Properties predicted by machine learning (not calculations).

ML-r2SCAN meta-GGA gives a (011) slab of Ti6Rh5Cu [Immm] an E_vac − EF of 3.76 eV.
ML-r2SCAN meta-GGA gives the (101) surface of Pd5Rh2 [Pnma] an E_vac − EF of 4.86 eV.
ML-r2SCAN meta-GGA predicts that a (110) slab of YNi3 [P-4m2] has an E_vac − EF of 3.48 eV.
ML-r2SCAN+rVV10 gives a (11-2) slab of RhZrTe4 [C2/m] an E_vac − EF of 5.05 eV.
ML-r2SCAN meta-GGA gives the (0001) surface of Ga3B19C16 [P-3m1] an E_vac − EF of 4.39 eV.
ML-r2SCAN meta-GGA predicts that a (105) slab of Zr5V5W10Se36 [Imm2] has an E_vac − EF of 4.99 eV.
ML-DFT (PBEsol) gives a (061) slab of TiZr8 [Cmcm] an E_vac − EF of 3.76 eV.
ML-r2SCAN meta-GGA predicts that a (10-11) slab of PtSc2Co9 [R-3m] has an E_vac − EF of 3.60 eV.